Estimated by a model fitted to DFT

- orthorhombic Fe3Al2Si4 (010) covered by tetragonal Pt2Si (101): surrogate r²SCAN+rVV10 ideal work of separation (W_sep) 2.91 J m⁻²
- Fd-3m PrPt2(111) on P-6m2 GaSe(0001): surrogate r²SCAN+rVV10 (remark: this method failed a lab check: work of separation) ideal work of separation (W_sep) 1.05 J m⁻²
- tetragonal FePt (101) covered by hexagonal Mg (10-11): surrogate r²SCAN+rVV10 ideal work of separation (W_sep) 2.82 J m⁻²
- monoclinic HfO2 (10-1) covered by tetragonal Zr2Ni (101): surrogate r²SCAN+rVV10 (remark: this method failed a lab check: work of separation) ideal work of separation (W_sep) 2.1 J m⁻²
- Cmcm YSi(001) on F-43m GaAs(110): surrogate r²SCAN+rVV10 (remark: this method failed a lab check: work of separation) ideal work of separation (W_sep) 1.13 J m⁻²
- tetragonal Bi2O2Te (112) covered by hexagonal NbB2 (10-11): surrogate r²SCAN+rVV10 (remark: this method failed a lab check: work of separation) ideal work of separation (W_sep) 0.98 J m⁻²
- P63/mmc Al5C3N(0001) on I-42d AgGaTe2(103): surrogate r²SCAN+rVV10 ideal work of separation (W_sep) 0.48 J m⁻²
- I4/mmm Ca4As2O(001) on R-3m Th3N4(0001): surrogate r²SCAN+rVV10 ideal work of separation (W_sep) 0.93 J m⁻²
- cubic SrN2O6 (100) covered by C49 HfGe2 (010): surrogate r²SCAN+rVV10 (remark: this method failed a lab check: work of separation) ideal work of separation (W_sep) 3.56 J m⁻²
- tetragonal RbN3 (001) covered by rhombohedral LaCuO2 (01-12): surrogate r²SCAN+rVV10 ideal work of separation (W_sep) 0.53 J m⁻²
- tetragonal YSi2 (001) covered by trigonal Ni2In3 (10-10): surrogate r²SCAN+rVV10 ideal work of separation (W_sep) 2.42 J m⁻²
- P6/mmm HfB2(0001) on I4/mmm Sr2ZnN2(001): surrogate r²SCAN+rVV10 (remark: this method failed a lab check: work of separation) ideal work of separation (W_sep) 2.07 J m⁻²
- hexagonal Co (0001) covered by cubic TiRu (100): surrogate r²SCAN+rVV10 ideal work of separation (W_sep) 4.66 J m⁻²
- Fm-3m PtIn2(110) on Fm-3m KBr(110): surrogate r²SCAN+rVV10 (remark: this method failed a lab check: work of separation) ideal work of separation (W_sep) 0.44 J m⁻²
- Pm-3m YPt3(111) on R-3m MoB2(10-14): surrogate r²SCAN+rVV10 ideal work of separation (W_sep) 3.45 J m⁻²
- face-centered cubic Al (111) covered by cubic LaMg (110): surrogate r²SCAN+rVV10 ideal work of separation (W_sep) 2.06 J m⁻²
- face-centered cubic Pd (100) covered by tetragonal ZrSiS (001): surrogate r²SCAN+rVV10 ideal work of separation (W_sep) 2.11 J m⁻²
- Mo(110) on TiSi(110) (FeB structure): surrogate r²SCAN+rVV10 (remark: this method has passed no lab check, and failed one on pairs that react) separation work 3.87 J m⁻²
- trirutile ZnSb2O6 (100) covered by tetragonal Sr4As2O (001): surrogate r²SCAN+rVV10 ideal work of separation (W_sep) 1.25 J m⁻²
- MAX-phase V2GaC (0001) covered by cubic Cu3Au (100): surrogate r²SCAN+rVV10 ideal work of separation (W_sep) 4.54 J m⁻²
- rhombohedral Zr3O (0001) covered by CaF2-type NiSi2 (111): surrogate r²SCAN+rVV10 ideal work of separation (W_sep) 3.8 J m⁻²
- P63/mcm Y5Ge3(0001) on Fm-3m VN(100): surrogate r²SCAN+rVV10 ideal work of separation (W_sep) 1.74 J m⁻²
- Fm-3m Cu(100) on Pm-3m AuZn(100): surrogate r²SCAN+rVV10 ideal work of separation (W_sep) 2.97 J m⁻²
- orthorhombic ScSi (010) covered by tetragonal Y2BiO2 (103): surrogate r²SCAN+rVV10 ideal work of separation (W_sep) 1.42 J m⁻²